Machine-learning estimates, not calculations

ZrO2 (P21/c), vanadium migration by the interstitial mechanism, monoclinic, charge +3; ML-predicted r2SCAN; migration barrier 2.43 eV
α-Ge, O–H complex (O_Ge–H_i); surrogate HSE06; pair binding energy (energy released on pairing) for O_Ge[0] + H_i[+1] -> (O_Ge–H_i)[+1] 2.05 eV
zinc-blende InP (F-43m), B on In's site next to O on P's site; ML-estimated HSE06 (remark: shallow levels aren't counted); acceptor ionization energy (0/-1) 1.29 eV
zircon-type HfSiO4 (I4_1/amd), migration of the Mo interstitial, q = +3; estimated r2SCAN; migration barrier 0.99 eV
HfZrO4 (Pc), B on Hf's site next to Na on Hf's site, an ordered alloy; ML-HSE06 (remark: shallow levels aren't counted); acceptor ionization energy (0/-1) 1.12 eV
bixbyite Sc2O3 (Ia-3), migration of the As interstitial, q = +1; ML-estimated HSE06; migration barrier 1.21 eV
β-Ga2O3 (C2/m), N on O's site next to Sn on Ga's site; surrogate HSE06; pair binding energy (energy released on pairing) for neutral pair from neutral constituents 2.48 eV
α-quartz SiO2 (P3_221), Ge–Li complex (Ge_Si–Li_i); estimated HSE06; pair binding energy (energy released on pairing) for Ge_Si[0] + Li_i[-1] -> (Ge_Si–Li_i)[-1] 2.65 eV
4H-SiC (P63mc), Ag on C's site next to W on C's site; ML-HSE06 (remark: shallow levels aren't counted); donor ionization energy (+1/0) 1.68 eV
zinc-blende CdTe, Mg–H complex (Mg_Cd–H_i); estimated HSE06; pair binding energy (energy released on pairing) for Mg_Cd[0] + H_i[+1] -> (Mg_Cd–H_i)[+1] 0.17 eV
ZnGaInO4 (P2/m), defect pair of a Ti-for-Ga substitution and an interstitial vanadium atom, ordered alloy; surrogate HSE06 (remark: shallow levels aren't counted); (+4/+3) transition level below the conduction band 1.56 eV
fcc Au (Fm-3m), diffusion of the Zr_Au-V_Au complex; ML-r2SCAN; migration barrier 0.9 eV